Machine-learning estimates, not calculations

α-quartz GeO2 (P3121), interstitial C next to interstitial Cu; ML-hybrid DFT (HSE06) (remark: shallow levels aren't counted); E(4+/3+) - E_VBM 0.03 eV
quartz (SiO2) (P3_221), Y–Fe defect pair (Y_Si–Fe_i); surrogate hybrid DFT (HSE06); Eb (Y_Si^{0} + Fe_i^{+} → (Y_Si–Fe_i)^{+}, isolated defects minus complex) 2.59 eV